{"formula": "Sr2ScO4", "sg": "Imma", "xc": "ML-r2SCAN+U", "formation energy [eV/atom]": -3.0}
{"formula": "LiIn3P2Se2", "sg": "P-4m2", "case": "point defect V(Li)^0, under lithium-rich conditions", "xc": "ML-r2SCAN+rVV10", "formation energy [eV]": 3.0}
{"formula": "ZrF4", "sg": "P21/c", "case": "point defect Cu(i)", "xc": "ML-r2SCAN with HSE06 band edges", "remark": "further charges may be stable", "transition level above valence band (0/-1) [eV]": 7.1}
{"formula": "Cr", "sg": "Im-3m", "case": "isolated Se solute atom", "xc": "ML-DFT (r2SCAN)", "heat of solution from its element [eV]": 1.6}
{"formula": "Re impurity in Cu at T = 900 K", "xc": "ML-DFT (r2SCAN)", "free energy of segregation to grain boundaries [eV]": -0.3}
{"formula": "Ni3CdGe2", "sg": "P6/mmm", "xc": "ML-r2SCAN, quasi-harmonic to first order", "mean linear thermal expansion at 300 K by r2SCAN [10⁻⁶/K]": 13}
{"formula": "CdGeAs2", "sg": "I-42d", "case": "300 K", "xc": "ML-DFT (r2SCAN)", "isotopically pure lattice thermal conductivity [W/(m K)]": 7}
{"formula": "monolayer PdS2 on Bi(01-12)", "xc": "ML-r2SCAN+rVV10", "unrelaxed work of separation [J/m²]": 0.4}
{"formula": "AgSc2O2(PO4)", "sg": "P21/c", "case": "(010) facet", "xc": "ML-r2SCAN+rVV10", "surface energy [J/m2]": 1.0}
{"formula": "Mg3Al2Ge3O12", "sg": "Cc", "xc": "ML-r2SCAN+U and HSE06", "electronic permittivity": 3.1}
{"formula": "aluminum nitride (10-10)/NbCo2Ga interface", "xc": "ML-r2SCAN with HSE06 band edges", "remark": "this method failed a lab check", "electron barrier [eV]": 2.6}
{"formula": "Ta2O5-B2O3-ZrO2 glass (23.9 mol% B2O3 and 16.5 mol% ZrO2, balance Ta2O5)", "xc": "ML-r2SCAN+rVV10", "remark": "a learned potential made the glass", "formation energy [eV/atom]": -2.9}
{"formula": "Tc3Ti–a-Al2O3 interface, interfacial oxygen 7 nm⁻²", "xc": "ML-DFT (r2SCAN)", "remark": "a learned potential made the glass; this method failed a lab check", "effective work function [eV]": 5.0}
{"formula": "(10-12) ZrTc4C5 surface", "sg": "P63/mmc", "xc": "ML-DFT (r2SCAN)", "work function [eV]": 4.5}
{"formula": "Cu2CdGeSe2S2", "sg": "C2", "case": "point defect As(S)", "xc": "an ML model of the study of a defect (r2SCAN, against HSE06's band edges)", "remark": "further charges may be stable", "defect's formation energy in mid-gap, under the growth that favours it [eV]": 1.0}
{"formula": "Li3Co4Si2", "sg": "P-3m1", "xc": "ML-DFT (r2SCAN)", "shear modulus [GPa]": 76}
{"formula": "ordered K2Sn0.5Ge0.5Se3", "sg": "Cm", "xc": "ML-r2SCAN+rVV10", "formation energy [eV/atom]": -1.0}
{"formula": "MgNd2Ga2O7", "sg": "Cc", "xc": "ML-TASK", "remark": "4f levels left out", "predicted band gap [eV]": 5.4}
{"formula": "aluminum nitride (0001)/Hf2Cu interface", "xc": "ML-DFT (r2SCAN)", "interface energy [J/m²]": 1.6}
{"formula": "InGaP2/a-B2O3 interface", "xc": "ML-r2SCAN with hybrid band edges", "remark": "a learned potential made the glass; this method failed a lab check", "electron barrier [eV]": 4.4}
{"formula": "(321) Zn6Si5O16 surface", "sg": "I-43m", "case": "from the bulk band edges", "xc": "ML-hybrid DFT (HSE06)", "ionization potential [eV]": 8.9}
{"formula": "barium titanate/lead titanate, coherently strained to (001)-oriented CaTiO3", "xc": "an ML model of a dielectric-dependent hybrid+SOC", "remark": "this method failed a lab check", "hole barrier from the first layer into the second [eV]": -1.1}
{"formula": "gallium nitride/a-Si0.7Sc0.3O1.59N0.18 interface", "xc": "ML-r2SCAN with hybrid band edges", "remark": "a learned potential made the glass; this method failed a lab check", "electron barrier [eV]": 3.2}
{"formula": "InGe3N5", "sg": "Pna21", "xc": "ML-hybrid DFT (HSE06)", "predicted band gap [eV]": 2.9}
{"formula": "Te74Ga20Si6 glass", "xc": "ML-r2SCAN+D3", "remark": "a learned potential made the glass", "predicted gap without tail states [eV]": 1.0}
{"formula": "HfZr2Sn3O12", "sg": "C2221", "xc": "ML-DFT (r2SCAN)", "predicted band gap [eV]": 3.2}
{"formula": "Rb4Bi2O5", "sg": "P-1", "case": "(11-1) surface", "xc": "ML-r2SCAN+rVV10", "surface energy [J/m2]": 0.3}
{"formula": "Ba5NbN5", "sg": "Pbcm", "xc": "ML-DFT (r2SCAN)", "mean lattice thermal conductivity with one isotope of each element at 300 K by the Boltzmann equation in r2SCAN [W/(m K)]": 1.3}
{"formula": "Ba3RhPd", "sg": "P21/m", "case": "(010) surface", "xc": "ML-DFT (r2SCAN)", "work function [eV]": 2.2}
{"formula": "In0.6875Al0.0625Ga0.25As/Al0.5Ga0.5P0.25Sb0.75, coherently strained to (110)-oriented InP", "xc": "ML-HSE06+SOC", "remark": "this method failed a lab check", "hole barrier from the first layer into the second [eV]": -0.3}
{"formula": "Sr2SnS3F2", "sg": "Pnma", "xc": "ML-DFT (r2SCAN)", "electronic permittivity": 4.1}
{"formula": "BaO-SiO2-Y2O3 glass (20.2 mol% SiO2 and 6.4 mol% Y2O3, balance BaO)", "xc": "ML-r2SCAN with HSE06's shift", "remark": "a learned potential made the glass; this method failed a lab check", "predicted Tauc gap [eV]": 4.5}